Q: What does ML-r²SCAN+rVV10 with HSE06 band edges give for an As dopant on a Se site in SrSe (Fm3̄m, No. 225) (at the chemical potential limit most favorable to the defect) (remark: further charges may be stable)?
A: The midgap formation energy is 0.68 eV.

Q: What does ML-r²SCAN with HSE06 band edges give for a Cl dopant on a S site in As₂TeS₂ (Cmc2₁, No. 36) (at the chemical potential limit most favorable to the defect) (remark: further charges may be stable)?
A: The midgap formation energy is 0.65 eV.

Q: What does ML-r²SCAN+rVV10 with HSE06 band edges give for Ba on K's site in K2AuP (Cmcm) (in the growth that favours it most) (remark: further charges may be stable)?
A: The midgap formation energy is 0.21 eV.

Task: estimate the ML-r²SCAN+rVV10 with HSE06 band edges result for N on a lattice site in Te (R3̄, No. 148) (at the chemical potential limit most favorable to the defect) (remark: further charges may be stable).
Answer: midgap formation energy 3.44 eV